Estimates for ideal, clean interfaces

1. Ti(0001)/O-terminated PtCoO$_{2}$(0001): estimated r²SCAN+rVV10 (remark: this method has passed no lab check, and failed one on pairs that react) work of separation 6.8 J/m^2
2. Pm-3m NdCd(100) on I4/mmm Sr3Ti2O7(001): estimated r²SCAN+rVV10 (remark: this method failed a lab check: work of separation) work of separation 2 J/m^2
3. Ca$_{3}$SiO(110) covered by NiGe(101): estimated r²SCAN+rVV10 (remark: this method failed a lab check: work of separation) work of separation 1.8 J/m^2
4. BaZnOS(010) covered by PrOCl(001): estimated r²SCAN+rVV10 work of separation 0.5 J/m^2
5. AuSn(10$\bar{1}$0) covered by TaB(010): estimated r²SCAN+rVV10 work of separation 3.3 J/m^2
6. LaSn$_{3}$(100) covered by CrB(010): estimated r²SCAN+rVV10 work of separation 3.2 J/m^2
7. Fe(110) on Nb2C(0001) (anti-CdI2 structure): estimated r²SCAN+rVV10 (remark: this method has passed no lab check, and failed one on pairs that react) work of separation 5.1 J/m^2
8. Fm-3m Co2FeAl(111) on P42/mnm FeF2(110): estimated r²SCAN+rVV10 (remark: this method failed a lab check: work of separation) work of separation 1.1 J/m^2